Surrogate-model predictions for possibly hypothetical materials

SeSi2O7 (space group P42/mmc) / ML-r²SCAN+rVV10 / enthalpy of formation -1.83 eV per atom
tetragonal PdCo$_{3}$AlNb$_{3}$ (space group P4/mmm, no. 123) / ML-r2SCAN / enthalpy of formation -0.24 eV per atom
hexagonal Ta$_{3}$LaO$_{6}$ (space group P6$_{3}$22, no. 182) / ML-r2SCAN / enthalpy of formation -2.97 eV per atom
orthorhombic IrPt$_{2}$O$_{6}$ (space group Pmn2$_{1}$, no. 31) / ML-r²SCAN+U / enthalpy of formation -0.76 eV per atom
Li4Ni3Si3Nb2O16 (space group Cm) / ML-r²SCAN+U / enthalpy of formation -2.52 eV per atom
AgCrRh6 (space group P6mm) / ML-r2SCAN / enthalpy of formation 0.03 eV per atom
monoclinic Ni$_{2}$P$_{2}$O$_{7}$ (nickel pyrophosphate) (space group C2/m, no. 12) / ML-r²SCAN+U / enthalpy of formation -2.09 eV per atom
monoclinic YCs$_{2}$N$_{3}$ (space group Pm, no. 6) / ML-r2SCAN / enthalpy of formation -0.52 eV per atom
orthorhombic CdHg$_{2}$Te$_{2}$S (space group Imm2, no. 44) / ML-r²SCAN+rVV10 / enthalpy of formation -0.29 eV per atom
orthorhombic LaPb$_{3}$Se$_{4}$ (space group Cmmm, no. 65) / ML-r²SCAN+rVV10 / enthalpy of formation -1.09 eV per atom
trigonal VGeIrBr$_{8}$ (space group P$\bar{3}$, no. 147) / ML-r²SCAN+D4 / enthalpy of formation -0.67 eV per atom
monoclinic UPaLiO$_{6}$ (space group C2/c, no. 15) / ML-r2SCAN / enthalpy of formation -3.34 eV per atom
orthorhombic Ni$_{3}$Ca$_{2}$ (space group Cmce, no. 64) / ML-r2SCAN / enthalpy of formation -0.08 eV per atom
hexagonal Au$_{17}$Sc$_{36}$C$_{18}$S (space group P$\bar{6}$m2, no. 187) / ML-r2SCAN / enthalpy of formation -0.79 eV per atom
monoclinic V$_{3}$Mg$_{2}$LaLi$_{2}$O$_{11}$ (space group P2$_{1}$, no. 4) / ML-r²SCAN+U / enthalpy of formation -2.81 eV per atom
hexagonal AlHfIr$_{2}$ (space group P6$_{3}$/mmc, no. 194) / ML-r2SCAN / enthalpy of formation -0.97 eV per atom
cubic Ru$_{8}$Sn$_{4}$In$_{3}$Sr (space group Fm$\bar{3}$m, no. 225) / ML-r2SCAN / enthalpy of formation -0.05 eV per atom
CrNi8Cu2 (space group Pa-3) / ML-r2SCAN / enthalpy of formation 0.07 eV per atom
rhombohedral CaNdPO (space group R$\bar{3}$m, no. 166) / ML-r²SCAN+rVV10 / enthalpy of formation -2.41 eV per atom
orthorhombic CsSbPS$_{2}$O$_{3}$ (space group Pmm2, no. 25) / ML-r²SCAN+rVV10 / enthalpy of formation -1.52 eV per atom
monoclinic Al$_{3}$Pd$_{2}$Ba$_{2}$ (space group C2/m, no. 12) / ML-r2SCAN / enthalpy of formation -0.61 eV per atom
triclinic Rb$_{2}$Be$_{2}$HgI$_{6}$ (space group P$\bar{1}$, no. 2) / ML-r²SCAN+rVV10 / enthalpy of formation -0.97 eV per atom
MgNiAl4O8 (space group R3m) / ML-r²SCAN+U / enthalpy of formation -3.03 eV per atom
orthorhombic SnSrF$_{4}$ (space group Pnma, no. 62) / ML-r²SCAN+rVV10 / enthalpy of formation -3.38 eV per atom